BiCr2Ti5Ce2Sb4 [P-4m2] by ML-r²SCAN → interband ε2 (0.5 eV) 34.2